Values estimated by a neural network for real and hypothetical materials:

Calculations on the Na2S (111) (Fm-3m)/SrSb2O6 (11-20) (P-31m) heterointerface with ML-r2SCAN+rVV10 with HSE06 band edges yield a valence-band offset (Na2S minus SrSb2O6) of 2.09 eV.
Calculations on P-4m2 AlInAs2(112) [zincblende (110)] on Fm-3m CeO2(110) with ML-r2SCAN+rVV10 with HSE06 band edges yield a valence-band offset (AlInAs2 minus CeO2) of 2.64 eV.
Calculations on the MgV2O6 (10-1) (C2/m)/Ag2O (110) (Pn-3m) heterointerface with ML-r2SCAN+rVV10 with HSE06 band edges yield a valence-band offset (MgV2O6 minus Ag2O) of -2.55 eV.
With ML-r2SCAN+rVV10 with HSE06 band edges, we obtain for the SrCN2 (01-12) (R-3m)/SrTiO3 (100) (Pm-3m) heterointerface, lattice match 2 a valence-band offset (SrCN2 minus SrTiO3) of 0.77 eV.
With ML-r2SCAN+rVV10 with HSE06 band edges, we obtain for the Nb2Se9 (010) (P-1)/Si (110) (Fd-3m) heterointerface a valence-band offset (Nb2Se9 minus Si) of -0.11 eV.
Calculations on the AgIn5Se8 (001) (P-42m)/CdS (110) (F-43m) heterointerface with ML-r2SCAN+rVV10 with HSE06 band edges yield a valence-band offset (AgIn5Se8 minus CdS) of 0.53 eV.
Calculations on P42/nmc ZrO2(101) on I-42d CuInS2(110) with ML-r2SCAN+rVV10 with HSE06 band edges yield a valence-band offset (ZrO2 minus CuInS2) of -2.87 eV.
Calculations on I-42d MgSiAs2(100) on Fdd2 Au2O3(010) with ML-r2SCAN+rVV10 with HSE06 band edges yield a valence-band offset (MgSiAs2 minus Au2O3) of 0.92 eV.
With ML-r2SCAN+rVV10 with HSE06 band edges, we obtain for the NaTmS2 (0001) (R-3m)/Sr2TiO4 (110) (I4/mmm) heterointerface (remark: 4f levels left out) a valence-band offset (NaTmS2 minus Sr2TiO4) of 1.99 eV.
Calculations on the CoF2 (100) (P42/mnm)/Te (10-10) (P3121) heterointerface with ML-r2SCAN+rVV10 with HSE06 band edges yield a valence-band offset (CoF2 minus Te) of -2.72 eV.
With ML-r2SCAN+rVV10 with HSE06 band edges, we obtain for P4/nmm BaHI(001) on R-3 In6WO12(0001) a valence-band offset (BaHI minus In6WO12) of 1.75 eV.
With ML-r2SCAN+rVV10 with HSE06 band edges, we obtain for the BaF2 (110) (Fm-3m)/SrZrN2 (10-14) (R-3m) heterointerface a valence-band offset (BaF2 minus SrZrN2) of -5.73 eV.
With ML-r2SCAN+rVV10 with HSE06 band edges, we obtain for P63/mmc InSe(0001) on R-3m YOF(0001) a valence-band offset (InSe minus YOF) of 1.70 eV.
Calculations on the MgF2 (110) (P42/mnm)/La2O3 (0001) (P-3m1) heterointerface with ML-r2SCAN+rVV10 with HSE06 band edges yield a valence-band offset (MgF2 minus La2O3) of -3.89 eV.
Calculations on R-3m RbNdS2(10-14) on Fm-3m GeTe(110), fit 4 with ML-r2SCAN+rVV10 with HSE06 band edges (remark: 4f levels left out) yield a valence-band offset (RbNdS2 minus GeTe) of -1.82 eV.
With ML-r2SCAN+rVV10 with HSE06 band edges, we obtain for Fm-3m CaO(100) on Cmc21 Si2N2O(010) a valence-band offset (CaO minus Si2N2O) of -0.67 eV.
With ML-r2SCAN+rVV10 with HSE06 band edges, we obtain for the MgF2 (100) (P42/mnm)/Ag2O3 (010) (Fdd2) heterointerface a valence-band offset (MgF2 minus Ag2O3) of -2.76 eV.
With ML-r2SCAN+rVV10 with HSE06 band edges, we obtain for the PbF2 (110) (Fm-3m)/ScNbO4 (110) (P2/c) heterointerface a valence-band offset (PbF2 minus ScNbO4) of -0.01 eV.
With ML-r2SCAN+rVV10 with HSE06 band edges, we obtain for the Lu2Si2O7 (010) (C2/m)/TaON (111) (P21/c) heterointerface a valence-band offset (Lu2Si2O7 minus TaON) of -0.53 eV.
Calculations on the GaN (10-10) (P63mc)/MoS2 (0001) (P63/mmc) heterointerface with ML-r2SCAN+rVV10 with HSE06 band edges yield a valence-band offset (GaN minus MoS2) of -0.67 eV.
With ML-r2SCAN+rVV10 with HSE06 band edges, we obtain for the C (111) (Fd-3m)/ZnSe (110) (F-43m) heterointerface a valence-band offset (C minus ZnSe) of 0.31 eV.
With ML-r2SCAN+rVV10 with HSE06 band edges, we obtain for the Sr2TiO4 (001) (I4/mmm)/Te2O5 (001) (P21) heterointerface a valence-band offset (Sr2TiO4 minus Te2O5) of 1.24 eV.
Calculations on the SiGe (110) (F-43m)/PtS (110) (P42/mmc) heterointerface with ML-r2SCAN+rVV10 with HSE06 band edges yield a valence-band offset (SiGe minus PtS) of 0.69 eV.
Calculations on the BeS (110) (F-43m)/AlAs (100) (F-43m) heterointerface with ML-r2SCAN+rVV10 with HSE06 band edges yield a valence-band offset (BeS minus AlAs) of -1.79 eV.